Estimates only: a machine-learned model predicted what each named method would give, and no value below is a calculation or measurement. Some random noise has been added.

The table lists the estimated r2SCAN+rVV10 work of separation for an overlayer of Cr(110) on ZrO2(111) (baddeleyite structure) with Zr at 1/4 monolayer coverage at the buried interface (remark: this method failed a lab check: a work of adhesion's change between two substrates) as 1.2 J/m2.
The estimated r2SCAN+rVV10 separation energy per unit area (after relaxation, impurity kept on the side that minimizes the energy) for Au(111) on zinc blende-type SiC(110) with 3.2 atoms/nm² of Zr between them (remark: this method failed its lab check) is 2.5 J/m2.
Method: estimated r2SCAN+rVV10; property: relaxed work of separation (impurity left on the energetically preferred surface); structure: an interface holding a sheet density of 1.3e15 H atoms per cm² between La(111) and anti-rutile-type Ti2N(101) (remark: this method has passed no lab check, and failed one on pairs that react); value: 2.08 J/m2.
The relaxed separation energy per unit area for an interface holding a sheet density of 1.2e15 B atoms per cm² between Cu(111) and NiGe(111) (MnP structure) (remark: not checked against measurements), according to estimated r2SCAN, is 1.52 J/m2.
What does estimated r2SCAN+rVV10 give for the work of separation of Hf-ended orthorhombic perovskite-type SrHfO3(101) covered first with 9.8e14 S atoms per square centimetre and then with La(001) (remark: this method failed a lab check: a work of adhesion's change between two substrates)? about 2.0 J/m².
In estimated r2SCAN, the relaxed separation work (lower of the values for leaving the impurity on the film or on the substrate) associated with the Rh(111)/LiGaO2(010) (β-NaFeO2 structure) boundary decorated with an amount of Cl equivalent to 1/2 ML (remark: not checked against measurements) is 0.1 J/m2.
Evaluating the work of separation (relaxed separated slabs minus the joined interface, per unit area, with the impurity on its preferred side) for the Pt(001)/Fe2P-type Pd2Si(11-21) boundary decorated with C at 0.14 monolayer coverage (remark: not checked against measurements) with estimated r2SCAN gives 2.7 J/m².
Q: What is the estimated r2SCAN relaxed work of separation (cost per unit area of detaching the film, with the impurity on the more favourable face) for Zr-ended CaZrO3(010) (orthorhombic perovskite structure) covered first with H at a coverage of 0.81 ML and then with Nb(110) (remark: not checked against measurements)? A: about 1.1 J/m2.
The relaxed work of separation obtained with estimated r2SCAN+rVV10 for the Ru(0001)/tetragonal zirconia-type HfO2(001) junction incorporating 7.9 N atoms per square nanometre (remark: this method failed a lab check: a work of adhesion's change between two substrates) is 1.4 J/m2.
In the estimated r2SCAN+rVV10 description of Au(111) on B-ended rhenium diboride-type ReB2(0001) with Cl at 3.9 atoms per nm² trapped beneath the film (remark: this method has passed no lab check, and failed one on pairs that react), the relaxed film-substrate work of separation is 0.49 J/m2.
With exchange and correlation described by estimated r2SCAN, the relaxed separation work for an interface holding H at 7.9 atoms per nm² between Bi(0001) and TaN(10-10) (tungsten carbide structure) (remark: not checked against measurements) is 0.0 J/m².
